Pd(111) on B-ended ReB2(0001) (rhenium diboride structure) was studied in ML-r2SCAN+rVV10 (remark: this method failed a lab check), where its metal–substrate work of adhesion Wa (not exceeding 2σ_metal) equals 3.35 J m-2. Ni(001) on TiN(110) (rock salt structure) was studied in ML-r2SCAN+rVV10 (remark: this method failed a lab check), where its metal–substrate work of adhesion Wa (not exceeding 2σ_metal) equals 3.79 J m-2. Within ML-r2SCAN+rVV10, Sn(100) on PbF2(111) (fluorite structure) (remark: this method failed a lab check) is found to have a metal–substrate work of adhesion Wa (not exceeding 2σ_metal) of 0.377 J m-2. Within ML-r2SCAN+rVV10, Bi(0001) on Ta-ended Ta2B(001) (CuAl2 structure) (remark: this method failed a lab check) is found to have a metal–substrate work of adhesion Wa (not exceeding 2σ_metal) of 0.62 J m-2. Nb(110) on a BaWO4(001) substrate was studied in ML-r2SCAN+rVV10 (remark: this method failed a lab check), where its metal–substrate work of adhesion Wa (not exceeding 2σ_metal) equals 1.36 J m-2. Au(111) on a HfSi2(101) substrate was studied in ML-r2SCAN+rVV10 (remark: this method failed a lab check), where its metal–substrate work of adhesion Wa (not exceeding 2σ_metal) equals 2.44 J m-2. Within ML-r2SCAN+rVV10, Re(0001) on a BaO(110) substrate (remark: this method failed a lab check) is found to have a metal–substrate work of adhesion Wa (not exceeding 2σ_metal) of 1.38 J m-2. Pb(001) on a C-terminated Ti3AlC(001) substrate was studied in ML-r2SCAN+rVV10 (remark: this method failed a lab check), where its metal–substrate work of adhesion Wa (not exceeding 2σ_metal) equals 0.92 J m-2. Ni(111) on YAlO3(001) (orthorhombic perovskite structure) was studied in ML-r2SCAN+rVV10 (remark: this method failed a lab check), where its metal–substrate work of adhesion Wa (not exceeding 2σ_metal) equals 1.67 J m-2. Within ML-r2SCAN+rVV10, Ru(0001) on a BeO(11−20) substrate (remark: this method failed a lab check) is found to have a metal–substrate work of adhesion Wa (not exceeding 2σ_metal) of 0.96 J m-2. Within ML-r2SCAN+rVV10, Al3Sc(111) on C-ended WC(0001) (tungsten carbide structure) (remark: this method failed a lab check) is found to have a metal–substrate work of adhesion Wa (not exceeding 2σ_metal) of 2.93 J m-2. Within ML-r2SCAN+rVV10, Bi(0001) on a Mg-terminated MgB2(0001) substrate (remark: this method failed a lab check) is found to have a metal–substrate work of adhesion Wa (not exceeding 2σ_metal) of 0.59 J m-2. Within ML-r2SCAN+rVV10, Cu(111) on Sr-ended SrZrO3(010) (orthorhombic perovskite structure) (remark: this method failed a lab check) is found to have a metal–substrate work of adhesion Wa (not exceeding 2σ_metal) of 0.93 J m-2. Os(0001) on a polar orthorhombic hafnia-structured ZrO2(100) substrate was studied in ML-r2SCAN+rVV10 (remark: this method failed a lab check), where its metal–substrate work of adhesion Wa (not exceeding 2σ_metal) equals 1.74 J m-2. Within ML-r2SCAN+rVV10, Sn(100) on a LiF(110) substrate (remark: this method failed a lab check) is found to have a metal–substrate work of adhesion Wa (not exceeding 2σ_metal) of 0.328 J m-2. Within ML-r2SCAN+rVV10, Ni(001) on an InTaO4(010) substrate (remark: this method failed a lab check) is found to have a metal–substrate work of adhesion Wa (not exceeding 2σ_metal) of 1.84 J m-2. K(110) on Si-ended RuSi(111) (caesium chloride structure) was studied in ML-r2SCAN+rVV10 (remark: this method failed a lab check), where its metal–substrate work of adhesion Wa (not exceeding 2σ_metal) equals 0.268 J m-2. Within ML-r2SCAN+rVV10, Re(0001) on an Al-terminated Ta2AlC(0001) substrate (remark: this method failed a lab check) is found to have a metal–substrate work of adhesion Wa (not exceeding 2σ_metal) of 4.46 J m-2. Within ML-r2SCAN+rVV10, CuPd(110) on an Al-terminated LiAlO2(101) substrate (remark: this method failed a lab check) is found to have a metal–substrate work of adhesion Wa (not exceeding 2σ_metal) of 1.40 J m-2. Within ML-r2SCAN+rVV10, Rh(001) on a V2C(110) substrate (remark: this method failed a lab check) is found to have a metal–substrate work of adhesion Wa (not exceeding 2σ_metal) of 5.3 J m-2. Within ML-r2SCAN+rVV10, Mo(110) on a SnO2(100) substrate (remark: this method failed a lab check) is found to have a metal–substrate work of adhesion Wa (not exceeding 2σ_metal) of 3.35 J m-2. Rh(111) on a TiB(101) substrate was studied in ML-r2SCAN+rVV10 (remark: this method failed a lab check), where its metal–substrate work of adhesion Wa (not exceeding 2σ_metal) equals 4.96 J m-2. Cr(110) on a Si-terminated W5Si3(110) substrate was studied in ML-r2SCAN+rVV10 (remark: this method failed a lab check), where its metal–substrate work of adhesion Wa (not exceeding 2σ_metal) equals 3.98 J m-2. Within ML-r2SCAN+rVV10, Au(111) on a Mg-terminated KMgF3(001) substrate (remark: this method failed a lab check) is found to have a metal–substrate work of adhesion Wa (not exceeding 2σ_metal) of 0.446 J m-2.